Output of a DFT surrogate for possibly hypothetical materials.

When MoF4 (C2) is calculated with ML-r2SCAN+U+rVV10, the energy distance to the next-lowest conduction band with the same spin orientation is 0.5 eV.
We ran ML-r2SCAN+U on HfZrFe4F16 (P-1) and found that its energy distance to the next-lowest conduction band with the same spin orientation is 0.0 eV.
We ran ML-r2SCAN+U on Sr3V(RhO3)3 (R-3) and found that its energy distance to the next-lowest conduction band with the same spin orientation is 0.0 eV.
We ran ML-r2SCAN+U on CuFe(CO3)2 (P31m) and found that its energy distance to the next-lowest conduction band with the same spin orientation is 0.0 eV.
When CrCo5HC3O16 (C2/m) is calculated with ML-r2SCAN+U, the energy distance to the next-lowest conduction band with the same spin orientation is 0.0 eV.
When Mg30NiCrO32 (P4/mmm) is calculated with ML-r2SCAN+U, the energy distance to the next-lowest conduction band with the same spin orientation is 0.1 eV.
We ran ML-r2SCAN+U on Ba2IrF8 (C2/m) and found that its energy distance to the next-lowest conduction band with the same spin orientation is 2.5 eV.
When Cr(OH)2 (P-3m1) is calculated with ML-r2SCAN+U+rVV10, the energy distance to the next-lowest conduction band with the same spin orientation is 0.3 eV.
When Fe12Cl7O10F7 (P21) is calculated with ML-r2SCAN+U, the energy distance to the next-lowest conduction band with the same spin orientation is 0.0 eV.
When CrUO4 (P21/c) is calculated with ML-r2SCAN+U, the energy distance to the next-lowest conduction band with the same spin orientation is 0.0 eV.
When GdAsSe3 (R-3) is calculated with ML-r2SCAN+rVV10, the energy distance to the next-lowest conduction band with the same spin orientation is 0.1 eV.
We ran ML-r2SCAN+U on Fr2BiCu3F11 (Cm) and found that its energy distance to the next-lowest conduction band with the same spin orientation is 0.1 eV.